Surrogate-model predictions for possibly hypothetical materials.

With ML-r2SCAN with hybrid band edges, we obtain for a 4H-SiC channel with an Al0.5Ho0.5O0.91N0.39 dielectric (remark: a learned potential made the glass; this method failed a lab check; 4f levels left out) a conduction band offset (Al0.5Ho0.5O0.91N0.39 relative to 4H-SiC) of 0.3 eV.
With ML-r2SCAN with hybrid band edges, we obtain for a 1L-WS2 channel with a Pr0.9Ti0.1O0.94N0.4 dielectric (remark: a learned potential made the glass; this method failed a lab check; 4f levels left out) a conduction band offset (Pr0.9Ti0.1O0.94N0.4 relative to WS2) of 2.3 eV.
Calculations on a 4H-SiC channel with a Sr0.6Ti0.4O1.7 dielectric with ML-r2SCAN with hybrid band edges (remark: a learned potential made the glass; this method failed a lab check) yield a conduction band offset (Sr0.6Ti0.4O1.7 relative to 4H-SiC) of 0.1 eV.
With ML-r2SCAN with hybrid band edges, we obtain for amorphous Ti0.8Ta0.2O2.1 on 4H-SiC (remark: a learned potential made the glass; this method failed a lab check) a conduction band offset (Ti0.8Ta0.2O2.1 relative to 4H-SiC) of -0.3 eV.